# A fitted model's guesses for known or invented materials (not simulated directly)

Ag3Pt6Zr [Cmmm] / ML-r²SCAN / density of states at the Fermi energy including spin-orbit interaction 0.54 per eV per atom
BaCa6 [Pnma] / ML-r²SCAN / density of states at the Fermi energy including spin-orbit interaction 1.1 per eV per atom